Surrogate-model predictions for known or invented materials (not calculations)

| crystal | space group | theory | energy of formation [eV/atom] |
|---|---|---|---|
| orthorhombic MnGe<sub>2</sub>SbO<sub>8</sub> | Cmmm, orthorhombic | ML-r²SCAN+U | -1.85 |
| tetragonal In<sub>3</sub>FeSr | I-4m2, tetragonal | ML-r2SCAN | -0.20 |
| orthorhombic SnAlY<sub>2</sub>Ge | Pmmn, orthorhombic | ML-r2SCAN | -0.74 |
| tetragonal Mo<sub>2</sub>CaGe<sub>2</sub>N | P4/mmm, tetragonal | ML-r2SCAN | -0.47 |
| Al6InFe10Ir5 | P4/mmm | ML-r2SCAN | -0.35 |
| trigonal Dy1 N2 Zr3 | P3m1, no. 156 | ML-r2SCAN | -1.33 |
| monoclinic CoMgBi<sub>2</sub>S<sub>4</sub>Br<sub>2</sub> | C2/m, monoclinic | ML-r2SCAN | -0.80 |
| Sr2SnAs2 | P4/mbm | ML-r²SCAN+rVV10 | -0.95 |
| orthorhombic Au<sub>3</sub>CuCs<sub>4</sub>Ge<sub>4</sub>S<sub>16</sub> | Cmmm, orthorhombic | ML-r2SCAN | -0.61 |
| Ca3MgSi2O8 | Pmc21 | ML-r²SCAN+U | -3.30 |
| CaSc2O4 | P-1 | ML-r²SCAN+U | -3.69 |
| hexagonal Al<sub>3</sub>AgMg<sub>3</sub>Sb<sub>2</sub> | P-62m, hexagonal | ML-r2SCAN | -0.11 |
| NbAlAu3In3 | Cm | ML-r²SCAN+rVV10 | -0.22 |
| monoclinic NpTl<sub>2</sub>F<sub>2</sub>Br<sub>4</sub> | C2/m, monoclinic | ML-r²SCAN+rVV10 | -2.00 |
| La3BaMn8 | R3m | ML-r2SCAN | 0.10 |
| La2AgZn2 | P4/mbm | ML-r2SCAN | -0.31 |
| tetragonal Ru<sub>2</sub>SrSb<sub>2</sub> | I4/mmm, tetragonal | ML-r2SCAN | -0.48 |
| orthorhombic SnCdTe<sub>6</sub>As<sub>3</sub>P | P222, orthorhombic | ML-r²SCAN+rVV10 | -0.05 |
| tetragonal BiCd<sub>5</sub>Mg<sub>3</sub>N | P4mm, tetragonal | ML-r2SCAN | -0.21 |
| Sc12Ti18Ga5Pd3Au2 | Pm-3 | ML-r2SCAN | -0.38 |
| K3SrPb8 | P6/mmm | ML-r2SCAN | -0.29 |
| tetragonal Co<sub>2</sub>Ga<sub>4</sub>DyCa | I-4m2, tetragonal | ML-r2SCAN | -0.39 |
| orthorhombic Al<sub>2</sub>Cu<sub>6</sub>Hf | Fmmm, orthorhombic | ML-r2SCAN | -0.19 |
| tetragonal Sn<sub>8</sub>Cu<sub>3</sub>Ba<sub>2</sub>Sb<sub>9</sub> | P4/mmm, tetragonal | ML-r²SCAN+rVV10 | -0.18 |
| hexagonal AuSe<sub>4</sub> | P6<sub>3</sub>/m, hexagonal | ML-r²SCAN+rVV10 | 0.10 |
| triclinic Ni<sub>3</sub>Ca<sub>2</sub>SrF<sub>18</sub> | P1, triclinic | ML-r²SCAN+U | -2.53 |
| orthorhombic RhPd(NH<sub>3</sub>)<sub>4</sub>(C<sub>2</sub>O<sub>4</sub>)<sub>2</sub>·4H<sub>2</sub>O | I222, orthorhombic | ML-r²SCAN+U+rVV10 | -0.80 |
| Ba2LaBi6 | C2/m | ML-r²SCAN+rVV10 | -0.78 |
| monoclinic ZnGe<sub>14</sub>Si<sub>17</sub> | Pm, monoclinic | ML-r2SCAN | 0.04 |
| orthorhombic Gd<sub>2</sub>O<sub>7</sub>S<sub>2</sub> | Pba2, orthorhombic | ML-rev-vdW-DF2 | -2.46 |
| orthorhombic Al<sub>2</sub>CaSr<sub>3</sub>Sb<sub>2</sub>Te<sub>10</sub> | Pna2<sub>1</sub>, orthorhombic | ML-r2SCAN | -1.08 |
| orthorhombic ordered Mg<sub>0.5</sub>Zn<sub>0.5</sub>Co<sub>2</sub> | I2<sub>1</sub>2<sub>1</sub>2<sub>1</sub>, orthorhombic | ML-r2SCAN | 0.03 |